| Crystal | Method | Remark | CBO (barrier for electrons) [eV] |
|---|---|---|---|
| GaN channel with a Ti0.8In0.2O1.9 dielectric | ML-r2SCAN with hybrid band edges | a learned potential made the glass; this method failed a lab check | 0.52 |
| InGaAs2 channel with a Ti0.7Si0.3O1.22N0.52 dielectric | ML-r2SCAN with hybrid band edges | a learned potential made the glass; this method failed a lab check | 1.53 |